Estimated by a model fitted to DFT

monoclinic HfO2 (space group P21/c), Ba on Hf's site next to interstitial O by estimated HSE06 → binding energy for Ba_Hf(0) + O_i(+1) → Ba_Hf–O_i(+1) 1.53 eV
alpha-Al2O3 (space group R-3c), Ti on the Al sublattice as a nearest neighbour of the Mo_Al substitutional defect by ML-estimated HSE06 → binding energy (positive if they attract) (Mo_Al(+1) + Ti_Al(0) → Mo_Al–Ti_Al(+1)) 0.26 eV
4H-SiC (space group P63mc), Sn_C-O_i pair by ML-predicted HSE06 → reaction energy gain for Sn_C(0) + O_i(-2) → Sn_C–O_i(-2) 0.45 eV